Approximate values: calculated results with some random noise added.

Our approximate r2SCAN meta-GGA estimate of the intergranular segregation free energy for Sn in Au at 500 K is about -0.51 eV.
For the intergranular segregation free energy for silicon in hexagonal close-packed cobalt at 850 K, the approximate r2SCAN meta-GGA value is -0.3 eV.
The approximate r2SCAN meta-GGA value of the intergranular segregation free energy for Al with vanadium in solid solution (850 K) is 0.00 eV.
When Ru with Y in solid solution (700 K) is treated with approximate r2SCAN meta-GGA, the intergranular segregation free energy is about -1.1 eV.
In this work, the intergranular segregation free energy for Ni with Zn in solid solution (700 K) at the approximate r2SCAN meta-GGA level is about -0.28 eV.
Turning to Ni with Sc in solid solution (850 K), the approximate r2SCAN meta-GGA intergranular segregation free energy amounts to -0.72 eV.
With exchange and correlation described by approximate r2SCAN meta-GGA, the intergranular segregation free energy for Co with Bi in solid solution (850 K) is -1.7 eV.
Modelling Pt with Ag in solid solution (500 K) with approximate r2SCAN meta-GGA, one finds that the intergranular segregation free energy is -0.12 eV.
For the intergranular segregation free energy of Pb in Mo at 650 K, approximate r2SCAN meta-GGA yields -1.4 eV.
